## Ti₃V₁₀O₁₆ (P1)
ML-r2SCAN+U results
remark: without LO-TO splitting
highest-frequency Γ mode without LO–TO splitting: 611 cm⁻¹

## GdFeIrO6 (P-31c)
ML-DFT-r2SCAN results
remark: without LO-TO splitting
highest-frequency Γ mode without LO–TO splitting: 716 cm⁻¹

## MnS₃ (P2₁/m)
ML-r2SCAN+rVV10 results
remark: without LO-TO splitting
highest-frequency Γ mode without LO–TO splitting: 546 cm⁻¹

## KAsO₃NH₃ (P2₁/c)
ML-DFT-r2SCAN results
remark: without LO-TO splitting
highest-frequency Γ mode without LO–TO splitting: 3279 cm⁻¹

## FeSbO₂Cl (P4₃)
ML-r2SCAN+U results
remark: without LO-TO splitting
highest-frequency Γ mode without LO–TO splitting: 636 cm⁻¹

## Nd₅Be₆Co₂₂B₆ (P6̄2m)
ML-DFT-r2SCAN results
remark: without LO-TO splitting
highest-frequency Γ mode without LO–TO splitting: 679 cm⁻¹

## Cu₂RhF₆ (Pnnm)
ML-DFT-r2SCAN results
remark: without LO-TO splitting
highest-frequency Γ mode without LO–TO splitting: 520 cm⁻¹

## Cd₂Ge₂Te₃As₃P₃ (P222₁)
ML-DFT-r2SCAN results
remark: without LO-TO splitting
highest-frequency Γ mode without LO–TO splitting: 385 cm⁻¹